Approximate values: calculated results with some random noise added.

Method: approximate DFT-r2SCAN; property: energy relative to the main interface site (in place of Si, in the interior of Si0.75Ge0.25); structure: the Si$_{0.75}$Ge$_{0.25}$/Si(110) heterojunction with N on an interfacial Ge or Si site (1.19×10¹⁴ cm⁻²) (remark: another sort of site lies lower; the alloy is an ordered stand-in); value: about 0.06 eV.
Result for Mn_Al, Mn_Ga or Mn_In at the In$_{0.5}$Al$_{0.5}$P/In$_{0.5}$Ga$_{0.5}$P(001) interface (1.55×10¹⁴ cm⁻²), approximate DFT-HSE06 level, energy relative to the main interface site (in place of Ga, in the second atomic layer of In0.5Ga0.5P): about 0.0 eV.
The short answer is that the approximate DFT-r2SCAN transition level above valence band (-2/-4) for the complex formed by a Si antisite on the Hf site and a Si antisite on the Hf site in hafnon (hafnium(IV) silicate) (remark: some electrons of Si_Hf–Si_Hf(-4) may be the host's own; Si_Hf–Si_Hf(-4) may not be converged) is 5.61 eV.
The shift of the electron barrier obtained with approximate HSE06 + spin-orbit coupling for interstitial B in the amorphous film of an a-Ti$_{0.33}$(Si,Ge)0.67/Si$_{0.5}$Ge$_{0.5}$ contact (site 2, coordinated by 1 Ti, sample 4) is about -0.06 eV.
For a film of Fe$_{3}$Al$_{2}$Si$_{3}$ (001) [P$\bar{1}$] on ZnPdF$_{6}$ (12$\bar{3}$2) [R$\bar{3}$], we find the approximate r2SCAN+rVV10 with HSE06 band edges valence offset (film less substrate) to be about 2.78 eV.
